Approximate values from a learned model (not calculations)

With ML-DFT (r2SCAN), we obtain for Cs2TaNb3O11 (P-421m) a Tr(κL)/3 of the isotopically pure material at 300 K (BTE, r2SCAN functional) of 1.6 W/mK. With ML-DFT (r2SCAN), we obtain for C₁₉H₁₃IN₂O₂ (P2₁) (evaluated at temperature T = 300 K) a lattice thermal conductivity without isotope scattering of 1.3 W/mK. With ML-DFT (r2SCAN), we obtain for Cs₄K₆Hf₅In₁₀O₃₀ (C2/m) a Tr(κL)/3 of the isotopically pure material at 300 K (BTE, r2SCAN functional) of 3.0 W/mK. With ML-DFT (r2SCAN), we obtain for Ca₂YPaO₆ (R3) (evaluated at temperature T = 300 K) a lattice thermal conductivity without isotope scattering of 6 W/mK. With ML-DFT (r2SCAN), we obtain for Sn₄MnSe₅ (Cm) (evaluated at temperature T = 300 K) a lattice thermal conductivity without isotope scattering of 0.8 W/mK. With ML-DFT (r2SCAN), we obtain for K2SrThTe4 (Pca21) (at 300 K) a lattice thermal conductivity without isotope scattering of 1.1 W/mK. Calculations on BiVO4 (C2/m) (at 300 K) with ML-r2SCAN+U yield a lattice thermal conductivity without isotope scattering of 1.5 W/mK. With ML-DFT (r2SCAN), we obtain for Ba₂InF₇ (P2₁/c) (evaluated at temperature T = 300 K) a lattice thermal conductivity without isotope scattering of 1.1 W/mK. Calculations on K₄Al₂O₅ (C2/c) (evaluated at temperature T = 300 K) with ML-r2SCAN+U yield a lattice thermal conductivity without isotope scattering of 1.7 W/mK. With ML-DFT (r2SCAN), we obtain for Ba₅Ta₄O₁₅ (P3̄m1) a Tr(κL)/3 of the isotopically pure material at 300 K (BTE, r2SCAN functional) of 3 W/mK. With ML-DFT (r2SCAN), we obtain for Cs₂PdSi₅S₁₂ (I4/mcm) a Tr(κL)/3 of the isotopically pure material at 300 K (BTE, r2SCAN functional) of 1.0 W/mK. Calculations on IrPS (P2₁3) (temperature: 300) with ML-DFT (r2SCAN) yield a Tr(κL)/3 of the isotopically pure material at 300 K (BTE, r2SCAN functional) of 55 W/mK.